A fitted model's guesses for known or invented materials (not simulated directly).

Within ML-DFT (r2SCAN), the neutral V_{Mn} defect in MnHf2O (space group Cmcm) (μ_Mn at the Mn-rich limit) is found to have an energy of formation of 1.36 eV.
A neutral Ca vacancy in CaFe2Si (space group P6mm) (Ca-rich) was studied in ML-DFT (r2SCAN), where its energy of formation equals 2.57 eV.
Within ML-DFT (r2SCAN), a neutral Fe vacancy in Fe2TiAl (space group R3m) (Fe-rich) is found to have an energy of formation of 0.80 eV.
The neutral V_{Ti} defect in Ti5NaO4 (space group P63/mmc) (μ_Ti at the Ti-rich limit) was studied in ML-r²SCAN+rVV10, where its energy of formation equals 2.09 eV.
Within ML-DFT (r2SCAN), the neutral V_{O} defect in zinc orthotitanate (space group R-3) (μ_O at the O-rich limit) is found to have an energy of formation of 4.92 eV.
Within ML-r²SCAN+U, the neutral V_{O} defect in FeCuSbO6 (space group P42nm) (μ_O at the O-rich limit) is found to have an energy of formation of 0.80 eV.
The neutral V_{U} defect in UCuCsSe3 (space group Cmcm) (μ_U at the U-rich limit) was studied in ML-r²SCAN+rVV10, where its energy of formation equals 4.99 eV.
A neutral Hf vacancy in Hf6FeZn5 (space group Immm) (Hf-rich) was studied in ML-DFT (r2SCAN), where its energy of formation equals 1.78 eV.